Estimates for ideal, clean interfaces

compound, functional, remark, interfacial work of separation [J/m2]
Im-3m Fe(100) on P-3m1 Pr2O2S(01-11), ML-estimated r2SCAN+rVV10, this method failed a lab check: work of separation, 1.5
Pm-3m PdCu3(100) on Cmmm Ta5B6(010), ML-estimated r2SCAN+rVV10, -, 5
Pm-3m MgAu(100) on F-43m BAs(100), ML-estimated r2SCAN+rVV10, this method failed a lab check: work of separation, 1.8
R-3m TlErS2(0001)/P-3m1 Er2O2Se(0001), ML-estimated r2SCAN+rVV10, -, 0.2
CoAl(110)/ZrC(110) (rock salt structure) stack, ML-estimated r2SCAN+rVV10, "this method has passed no lab check, and failed one on pairs that react", 3.8
Cmcm BaZnOS(110)/Fm-3m HgF2(111), ML-estimated r2SCAN+rVV10, -, 1.4
C2 Ni5Ge3(100)/R-3m RbDyO2(0001), ML-estimated r2SCAN+rVV10, this method failed a lab check: work of separation, 0.6
P63/mmc Co(10-10)/P63/mmc Sr(10-11), ML-estimated r2SCAN+rVV10, -, 2.5
Ti(0001)/MgB-terminated MgB2(10−14) (aluminium diboride structure) stack, ML-estimated r2SCAN+rVV10, "this method has passed no lab check, and failed one on pairs that react", 3.8
Fm-3m Ag(111)/P4/mbm KAlF4(102), ML-estimated r2SCAN+rVV10, this method failed a lab check: work of separation, 0.3
P63/mmc Tm(0001) on P63/mmc ZrNi3(0001), ML-estimated r2SCAN+rVV10, -, 3.7
P-6m2 WN(10-10) on Pm-3m YbIn(100), ML-estimated r2SCAN+rVV10, -, 2.2
P-3m1 Co2AlSi2(0001)/I4/mmm Pt2Si(112), ML-estimated r2SCAN+rVV10, -, 2.7
Sr(001)/NbN(110) (rock salt structure) stack, ML-estimated r2SCAN+rVV10, "this method has passed no lab check, and failed one on pairs that react", 2.3
P-3m1 Co2AlSi2(01-11)/P-3m1 CaMg2As2(0001), ML-estimated r2SCAN+rVV10, this method failed a lab check: work of separation, 1.2
P4/mbm Nb3Si2(100)/C2/c Nb2O5(001), ML-estimated r2SCAN+rVV10, this method failed a lab check: work of separation, 2.3
Fm-3m Mg2Sn(110) on Fm-3m CaF2(110), ML-estimated r2SCAN+rVV10, -, 0.7
Pbcn FeAl3Si2(001)/Fd-3m LiZn(100), ML-estimated r2SCAN+rVV10, -, 2.3
Pm-3n Mo3Ge(100)/P21/c Bi2O3(10-1), ML-estimated r2SCAN+rVV10, this method failed a lab check: work of separation, 1.4
P4/mbm YB4(100)/P63/mmc Ti2GaC(0001), ML-estimated r2SCAN+rVV10, -, 3.1
F-43m TiPtSn(110)/Pnma LaCrO3(100), ML-estimated r2SCAN+rVV10, -, 2.3
Pm-3m HfRu(100) on R-3m NaRhO2(10-14), ML-estimated r2SCAN+rVV10, this method failed a lab check: work of separation, 4.7
Pnma LaScO3(111)/R-3m KHoS2(10-14), ML-estimated r2SCAN+rVV10, -, 1.1
Cmcm SrSn(010)/R-3m Cs2O(0001), ML-estimated r2SCAN+rVV10, this method failed a lab check: work of separation, 0.2